Crystal, Space group, System, Theory, Remark, Result
HfTa2N, Cmmm, (100) surface, ML-RPBE, -, RPBE adsorption energy of H -0.93 eV
Nb21.4Bi10.1O68.6 glass, -, -, ML-r²SCAN with HSE06's shift, a learned potential made the glass; this method failed a lab check, predicted optical gap E_opt from Tauc extrapolation 3.88 eV
NbLaO4, "I4_1/amd, no. 141", "neutral Nb vacancy, Nb-rich conditions", ML-r²SCAN, -, formation enthalpy 14.36 eV
Au3ZnYLa, "Pnma, no. 62", -, ML-r²SCAN, -, plasma frequency 3.39 eV
Cu4Zr3, "R-3, no. 148", -, ML-r²SCAN, without LO-TO splitting, highest phonon wavenumber at q = 0 (without LO–TO splitting) 229 cm-1
Na3SF, "Pm-3m, no. 221", -, ML-r²SCAN, -, hole eff. mass 1.75 m0
"V3Ge on Si(100), with interfacial H", -, -, ML-r²SCAN with HSE06 band edges, this method failed a lab check, φ_Bn 0.44 eV
"indium-germanium-sulfur glass (25 at.% In, 33 at.% Ge and 42 at.% S)", -, -, ML-r²SCAN+rVV10, a learned potential made the glass, formation energy E_f -0.29 eV/atom
V5HgTeMoS8, Pmn21, -, ML-r²SCAN, -, E_form -0.97 eV/atom
C24H27N3O8SeAu, P1, -, ML-r²SCAN+rVV10, -, bulk modulus B_0 14.6 GPa
Zn6CuPt5, "Cmmm, no. 65", -, ML-r²SCAN, -, plasma frequency 6.92 eV
Al2Cu2SeS3, "C2, no. 5", Mg at the Cu position, ML-HSE06, further charges may be stable, (+/0) defect level above the top of the valence band 2.71 eV
VO2F, "P2_12_12_1, no. 19", -, ML-r²SCAN+rVV10, without LO-TO splitting, highest phonon wavenumber at q = 0 (without LO–TO splitting) 1048 cm-1
Si22.8Al11Sc4.2O49.7N12.4 glass, -, -, an ML model of a learned potential, -, dens. 2.71 g cm⁻³
Zn4Cu3Ca2, "Pmmn, no. 59", -, ML-r²SCAN, -, predicted band gap 0.00 eV
Al24.6Mg19.3O56.1 glass, -, -, ML-r²SCAN with HSE06's shift, a learned potential made the glass; this method failed a lab check, predicted optical gap E_opt from Tauc extrapolation 4.90 eV
Bi23.3W10.5O66.3 glass, -, -, ML-r²SCAN+rVV10, a learned potential made the glass, formation energy E_f -1.75 eV/atom
I-43m Li3NbO4(100) on Pnma ScAlO3(100), -, -, ML-r²SCAN+rVV10 with HSE06 band edges, -, valence-band edge of Li3NbO4 above that of ScAlO3 -0.10 eV
Co4ScP2, "P4_2/mnm, no. 136", -, ML-r²SCAN, -, modulus of rigidity (G) 93 GPa
NiGe3 (1 0 0) surface, "Pm-3m, no. 221", -, ML-r²SCAN, -, work function 4.56 eV
amorphous Sb78Sc22 oxynitride with 9% N, -, -, ML-r²SCAN, a learned potential made the glass, predicted energy gap including band tails 2.46 eV
InP/Si0.78125Ge0.21875 on Si(110), -, -, ML-HSE06 + spin-orbit coupling, this method failed a lab check, valence-band edge of InP above that of Si0.78125Ge0.21875 0.09 eV
Si33.8Sr1.4O56.4N8.4 glass, -, -, ML-HSE06, a learned potential made the glass, predicted energy gap including band tails 4.88 eV
ZnTi3, "Pm-3n, no. 223", -, ML-r²SCAN, -, modulus of rigidity (G) 69 GPa
In20.5Zn15Zr6.3O58.2 glass, -, -, ML-r²SCAN, a learned potential made the glass, ε_s 16.8
monolayer Bi2Se3 supported on ZrTe2, -, -, ML-r²SCAN+rVV10, -, work of adhesion W_adh for rigid separation 0.25 J/m^2
amorphous W63Ge16Ag15Ga6 oxide, -, -, ML-r²SCAN+rVV10, a learned potential made the glass, dens. 5.66 g cm⁻³
Cu(111) on TiO2(100) (rutile structure), -, -, ML-r²SCAN+rVV10, this method failed a lab check, work of separation 0.72 J/m^2
Ga2YCaSi2 (11-20) surface, "P3m1, no. 156", -, ML-r²SCAN, -, E_surf 1.01 J/m^2
V2AlC on BAs(001), -, -, ML-r²SCAN with HSE06 band edges, this method failed a lab check, φ_Bn 1.12 eV
Co3W/a-ZrO2 interface, -, -, ML-r²SCAN, a learned potential made the glass; this method failed a lab check, effective metal work function 4.30 eV
orthorhombic ScEuO3, -, -, ML-r²SCAN, -, mean κ_lat at 300 K with no phonon–isotope scattering (r2SCAN phonon BTE) 5.3 W/m·K